Approximate values from a learned model for possibly hypothetical materials (not calculations).

[ML-r²SCAN shifted to the HSE06 gap with spin–orbit coupling] Sr2LaTaO6 (space group C2/c): predicted optical absorption onset relative to Eg = 0.274 eV
[ML-r²SCAN+U shifted to the HSE06 gap] SrZn14CaO16 (space group Pmmm): predicted optical absorption onset relative to Eg = 0.859 eV